Estimates for ideal, clean interfaces

Q: What does surrogate r2SCAN+rVV10 give for RbLaO2(0001) [R-3m] on Sr3GaN3(0001) [P6_3/m]?
A: The work of separation per unit area is 0.26 J m⁻².